Estimated by a model fitted to DFT

Within ML-estimated r2SCAN+rVV10, the orthorhombic PtGe (001)/L12 VRh3 (100) interface is found to have a work of separation of 3.85 J/m².

MgO (110) with a Ba (110) overlayer was studied in ML-estimated r2SCAN+rVV10 (remark: this method failed a lab check: a work of adhesion's change between two substrates), where its work of separation equals 1.43 J/m².

Within ML-estimated r2SCAN+rVV10, the hexagonal C (0001)/tetragonal CuGaS2 (110) interface (remark: this method failed a lab check: work of separation) is found to have a work of separation of 0.26 J/m².

Fm-3m K2O(111) on P63/mmc Na3Sb(0001) was studied in ML-estimated r2SCAN+rVV10, where its work of separation equals 0.54 J/m².

the cubic Sc3InN (100)/rhombohedral Bi3Se4 (0001) interface was studied in ML-estimated r2SCAN+rVV10, where its work of separation equals 2.68 J/m².

the cubic Sc3InN (110)/cubic Co2MnSi (110) interface was studied in ML-estimated r2SCAN+rVV10, where its work of separation equals 2.56 J/m².

Within ML-estimated r2SCAN+rVV10, the Pu2C3-type Y2C3 (100)/cubic RuAl (100) interface is found to have a work of separation of 3.55 J/m².

Within ML-estimated r2SCAN+rVV10, the tetragonal BaNb4O6 (001)/cubic HfC (100) interface is found to have a work of separation of 1.22 J/m².

the cubic ZrC (100)/cubic SrSe (100) interface was studied in ML-estimated r2SCAN+rVV10 (remark: this method failed a lab check: work of separation), where its work of separation equals 0.59 J/m².

the tetragonal TiAl (101)/tetragonal Nb21S8 (110) interface was studied in ML-estimated r2SCAN+rVV10, where its work of separation equals 3.49 J/m².

Within ML-estimated r2SCAN+rVV10, the cubic ZrB12 (111)/cubic TbHg (110) interface is found to have a work of separation of 3.46 J/m².

Within ML-estimated r2SCAN+rVV10, Au(111) on MgTiO3(10−14) (ilmenite structure) (remark: this method failed a lab check: a work of adhesion's change between two substrates) is found to have a work of separation of 0.68 J/m².

Within ML-estimated r2SCAN+rVV10, the monoclinic MoO2 (010)/palmierite-type Sr3V2O8 (0001) interface (remark: this method failed a lab check: work of separation) is found to have a work of separation of 0.89 J/m².

the zircon-type TbAsO4 (100)/tetragonal SnO2 (110) interface was studied in ML-estimated r2SCAN+rVV10, where its work of separation equals 1.18 J/m².

Within ML-estimated r2SCAN+rVV10, the tetragonal ZnGa2Se4 (100)/tetragonal ZnGeAs2 (100) interface is found to have a work of separation of 0.79 J/m².

Within ML-estimated r2SCAN+rVV10, the orthorhombic BaTiO3 (010)/mullite-type Bi2Al4O9 (100) interface is found to have a work of separation of 1.07 J/m².